These calculated values have been blurred a little, so none is exact

Q: What does approximate DFT-HSE06 give for a pair made of a W vacancy and a Mo dopant on a W site in 2H-tungsten(IV) sulfide?
A: The transition level below conduction band (0/-1) is 1.58 eV.

Task: estimate the approximate DFT-HSE06 result for a pair made of a Cl dopant on an O site and a Ca dopant on a Ga site in monoclinic gallium sesquioxide.
Answer: transition level below conduction band (+2/+1) 3.84 eV

Q: What does approximate DFT-HSE06 give for Ti on Si's site next to a vacancy of N in β-Si3N4 in P63/m?
A: The transition level below conduction band (-2/-3) is -0.24 eV.

Q: What does approximate DFT-HSE06 give for a pair made of a Ta dopant on a Hf site and a N dopant on an O site in m-hafnium(IV) oxide?
A: The transition level below conduction band (+3/0) is 4.68 eV.

Task: estimate the approximate DFT-HSE06 result for a pair made of a Sn dopant on a Ga site and a Sn dopant on a Ga site in hexagonal gallium mononitride (remark: at or just beyond a band edge in HSE06).
Answer: transition level below conduction band (+1/0) 0.48 eV

Task: estimate the approximate DFT-HSE06 result for a pair made of a Ga vacancy and a Se dopant on an As site in zinc-blende gallium monoarsenide.
Answer: transition level below conduction band (0/-1) 1.22 eV

Q: What does approximate DFT-HSE06 give for Cl on O's site next to N on O's site in Cu2O in Pn-3m (remark: Cl_O–N_O can rearrange into a lower defect)?
A: The transition level below conduction band (+1/0) is 2.31 eV.

Task: estimate the approximate DFT-HSE06 result for a substitutional O atom in diamond (carbon).
Answer: transition level below conduction band (-1/-2) 0.73 eV

Q: What does approximate DFT-HSE06 give for Al on Zr's site next to La on Hf's site in HfZrO4 in Pc (an ordered alloy) (remark: the host may rearrange around Al_Zr–La_Hf(0))?
A: The transition level below conduction band (0/-2) is 3.73 eV.

Q: What does approximate DFT-HSE06 give for a pair made of a Li dopant on a Zn site and a F dopant on an O site in monoclinic indium gallium zinc oxide (InGaZnO4) in P2/m (atomically ordered alloy)?
A: The transition level below conduction band (+1/0) is 3.05 eV.

Q: What does approximate DFT-HSE06 give for a native N interstitial in w-aluminium nitride?
A: The transition level below conduction band (+2/+1) is 5.62 eV.

Task: estimate the approximate DFT-HSE06 result for a pair made of a B dopant on a C site and a B dopant on a C site in beta-carborundum.
Answer: transition level below conduction band (-1/-2) 0.92 eV